Neural-network predictions for real and hypothetical materials (not first-principles results).

| Compound | Symmetry | Functional | Result |
|---|---|---|---|
| Mn3FeF24 | P-3m1 | ML-HSE06 | electronic permittivity 2.74 |
| orthorhombic NaSr3As2I | Pnma | ML-HSE06 | electronic permittivity 6.05 |
| NaLi2PO4 | Pmn21 | ML-HSE06 | electronic permittivity 2.32 |
| Ba7CaPb6Ti2O24 | R32 | ML-r²SCAN | electronic permittivity by r2SCAN 5.45 |
| tetragonal CrSnF7 | P4/mbm | ML-r2SCAN+U and HSE06 | electronic permittivity 2.28 |
| hexagonal LiCu3AlSbO6 | P6_322 | ML-r²SCAN | electronic permittivity 5.00 |
| RaLu2Pa2TeO11 | P-42m | ML-r²SCAN | electronic permittivity 4.77 |
| orthorhombic Ag2MgGaF7 | Imm2 | ML-HSE06 | electronic permittivity 2.33 |
| K8OBr3Cl3 | R-3m | ML-PBEsol+U | electronic permittivity 2.50 |
| LuMnSe2 | P63/mmc | ML-HSE06 | electronic permittivity 7.93 |
| triclinic CoTcO4Cl | P-1 | ML-r2SCAN+U and HSE06 | electronic permittivity 3.73 |
| triclinic Y3MgGeP2O12 | P1 | ML-r²SCAN | electronic permittivity 3.38 |